Machine-learning estimates, not calculations

KPrS₂(0001)/GeSb₂Te₄(0001) was studied in surrogate r2SCAN+rVV10, where its separation work equals 0.32 J m-2.

Zn(0001)/Ca₃AsN(100) was studied in surrogate r2SCAN+rVV10 (remark: this method failed a lab check: work of separation), where its separation work equals 1.29 J m-2.

Within surrogate r2SCAN+rVV10, ZrS(001)/W₂B(101) is found to have a separation work of 3.01 J m-2.

Fm-3m Ir(111) on Pnnm Zr2Se(100) was studied in surrogate r2SCAN+rVV10, where its separation work equals 3.28 J m-2.

P63/mmc Zn(0001) on P63/mmc Ho(0001) was studied in surrogate r2SCAN+rVV10, where its separation work equals 2.35 J m-2.

Within surrogate r2SCAN+rVV10, W₅Si₃(110)/In(001) is found to have a separation work of 2.39 J m-2.

Cmcm CaAg(010) on P63/mmc Ti2AlC(0001) was studied in surrogate r2SCAN+rVV10, where its separation work equals 2.07 J m-2.

Within surrogate r2SCAN+rVV10, FeSn(101̄0)/Mo₅Si₃(110) is found to have a separation work of 2.84 J m-2.

Pm-3m TmTl(111) on Fm-3m Ni(110) was studied in surrogate r2SCAN+rVV10, where its separation work equals 3.37 J m-2.

Within surrogate r2SCAN+rVV10, NbIr₃(110)/FePt(100) is found to have a separation work of 6.61 J m-2.

Within surrogate r2SCAN+rVV10, Fm-3m BaF2(111) on P63mc AlN(0001)A is found to have a separation work of 1.02 J m-2.

TaO₂(101)/NbRu(111) was studied in surrogate r2SCAN+rVV10, where its separation work equals 3.08 J m-2.

Nb₃B₄(101)/TiSb₂(101) was studied in surrogate r2SCAN+rVV10, where its separation work equals 2.86 J m-2.

Fm-3m NaF(100) on F-43m GaSb(100) was studied in surrogate r2SCAN+rVV10, where its separation work equals 0.41 J m-2.

LuPd(111)/TaGe₂(101̄1) was studied in surrogate r2SCAN+rVV10, where its separation work equals 3.01 J m-2.

Cu₂SnS₃(010)/InGaSb₂(100) [zincblende (110)] was studied in surrogate r2SCAN+rVV10, where its separation work equals 0.76 J m-2.

β-Co(100)/K₂S₃(100) was studied in surrogate r2SCAN+rVV10 (remark: this method failed a lab check: work of separation), where its separation work equals 1.87 J m-2.

Within surrogate r2SCAN+rVV10, Pm-3m LaCd(111) on Pm-3m VRh3(110) is found to have a separation work of 4 J m-2.

Within surrogate r2SCAN+rVV10, Cu₃Au(100)/MgO₂H₂(0001) (remark: this method failed a lab check: work of separation) is found to have a separation work of 0.45 J m-2.

BeO(112̄0)/LiF(100) was studied in surrogate r2SCAN+rVV10, where its separation work equals 0.38 J m-2.

Within surrogate r2SCAN+rVV10, Ta(100)/PrOCl(001) (remark: this method failed a lab check: work of separation) is found to have a separation work of 0.73 J m-2.

Within surrogate r2SCAN+rVV10, ZrSe₃(101)/BaO(100) is found to have a separation work of 0.5 J m-2.

Within surrogate r2SCAN+rVV10, B₁₃C₂(0001)/OsP₂(010) (remark: this method failed a lab check: work of separation) is found to have a separation work of 4.46 J m-2.

Nb₃Si₂(100)/PtTe(0001) was studied in surrogate r2SCAN+rVV10, where its separation work equals 2.07 J m-2.

Within surrogate r2SCAN+rVV10, VH₂(111)/Ba₃As₂O₈(0001) (remark: this method failed a lab check: work of separation) is found to have a separation work of 0.38 J m-2.

cubic GaN(111)A/Zr₂N₂S(0001) was studied in surrogate r2SCAN+rVV10, where its separation work equals 3.11 J m-2.

WN(101̄0)/VNi₃(001) was studied in surrogate r2SCAN+rVV10, where its separation work equals 3.26 J m-2.

Within surrogate r2SCAN+rVV10, PtAl(100)/Tc(101̄1) is found to have a separation work of 4.08 J m-2.

Within surrogate r2SCAN+rVV10, P42/ncm AuI(001) on Fm-3m PbSe(100) is found to have a separation work of 0.26 J m-2.

Within surrogate r2SCAN+rVV10, Pt₂B(0001)/AlN(101̄0) (remark: this method failed a lab check: work of separation) is found to have a separation work of 2.61 J m-2.

F-43m SiGe(110) on C2/m HgCdO2(11-1) was studied in surrogate r2SCAN+rVV10, where its separation work equals 1.79 J m-2.

Within surrogate r2SCAN+rVV10, Ta₆S(101̄)/PbSe(110) (remark: this method failed a lab check: work of separation) is found to have a separation work of 1.99 J m-2.